Estimated by a model fitted to DFT

At the ML-predicted r2SCAN+rVV10 level, cubic SrZrO3(100) grown on orthorhombic FeAs2(101) shows an interface separation energy of 1.3 J m⁻².

At the ML-predicted r2SCAN+rVV10 level, hexagonal WC(10-10) grown on monoclinic Pt5Se4(001) shows an interface separation energy of 1.7 J m⁻².